ML-r²SCAN+rVV10 predicts that orthorhombic TlKS<sub>3</sub> (Cmc2<sub>1</sub>, No. 36) has a hole mass of 1.22 m_e.

ML-HSE06 hybrid DFT predicts that the (0 0 1) face of monoclinic Tm<sub>4</sub>ScBiSe<sub>3</sub>S<sub>6</sub> (P2<sub>1</sub>/m, No. 11) (from the bulk band edges) (remark: 4f levels left out) has an ionization energy of 6.15 eV.

ML-r²SCAN with hybrid band edges gives the a-In<sub>0.9</sub>Be<sub>0.1</sub>O<sub>1.45</sub>/GaN interface (remark: a learned potential made the glass; this method failed a lab check) an electron barrier of -1.51 eV.

ML-r2SCAN meta-GGA predicts that a Co<sub>3</sub>Pt gate electrode on a-ZrO<sub>2</sub> (remark: a learned potential made the glass; this method failed a lab check) has an effective work function of 4.56 eV.

ML-r²SCAN and r²SCAN+rVV10 gives triclinic ordered Zn<sub>0.05</sub>Cd<sub>0.65</sub>Hg<sub>0.3</sub>Se (P-1, No. 2) an electronic permittivity of 7.85.

ML-r²SCAN+rVV10 with HSE06 band edges gives the Si<sub>Al</sub> defect in monoclinic K<sub>3</sub>Al<sub>2</sub>As<sub>3</sub> (P2<sub>1</sub>/m, No. 11) (remark: further charges may be stable) a transition level above valence band (+1/0) of 1.58 eV.

ML-HSE06 + spin-orbit coupling gives In0.5Al0.0625Ga0.4375As0.75P0.25/Hg0.1875Cd0.8125S on GaAs(001) (remark: this method failed a lab check) an electron barrier from the first layer into the second of -0.57 eV.

ML-r2SCAN meta-GGA predicts that a neutral Al vacancy in Sc3Al2Ge2 (Immm) (Al-rich) has a formation energy of 1.32 eV.

ML-r²SCAN and r²SCAN+rVV10 gives orthorhombic RbCa<sub>2</sub>TlAsPS<sub>8</sub> (Pnma, No. 62) an electronic permittivity of 4.69.

ML-r²SCAN+rVV10 predicts that the (1 0 0) face of orthorhombic CsCeAuTe<sub>3</sub> (Cmcm, No. 63) has a surface energy of 0.41 J/m².

ML-r2SCAN meta-GGA predicts that monoclinic MgAu<sub>8</sub>Al<sub>2</sub> (C2/m, No. 12) has a formation energy of -0.29 eV per atom.

ML-r2SCAN meta-GGA predicts that the (0 1 0) face of orthorhombic Ti<sub>3</sub>Zn<sub>7</sub>Cu<sub>4</sub>Ge<sub>2</sub> (Pbcm, No. 57) has a work function of 4.42 eV.